Estimates, from a fitted model

Columns: ML-estimated polycrystalline shear modulus [GPa]; ML-estimated formation enthalpy [eV atom⁻¹]; ML-estimated hardness [gigapascals]; ML-estimated Debye temperature Θ_D [K]; ML-estimated room-temperature thermal conductivity [W/mK]
Ta6TeAs5 (C2/m, monoclinic) | 77 -0.53 6.6 290 4.70
Nb2PdN2 | 121 -0.9 11.3 410 17.8
ordered ScNb0.5Ta0.5O4 | 79 -3.4 8.3 520 3.62
PrFeC2 | 76 -0.29 10.6 450 7.3
AlH2 | 15.8 0.00 2.80 440 13.2
Gd2SF4 | 48.3 -3.9 4.39 340 2.17
Ni2.75Mg0.25Si | 75 -0.46 8.2 430 18.0
ZnSiAsP | 50.0 -0.34 10.3 390 11.7